Machine-learning estimates for possibly hypothetical materials (not first-principles results).

With ML-r2SCAN, we obtain for a (011̄)-oriented C₁₄H₁₅N₃O₃ surface (P1̄, no. 2) an IP of 5.24 eV.

With ML-r2SCAN, we obtain for a (111)-oriented Cs₂CuGaCl₆ surface (Fm3̄m, no. 225) an IP of 4.81 eV.

Calculations on a (111)-oriented C surface (Fd3̄m, no. 227) with ML-r2SCAN yield an IP of 6.07 eV.

With ML-r2SCAN+rVV10, we obtain for the (111) surface of Li2HgTe (Fm-3m) an IP of 4.21 eV.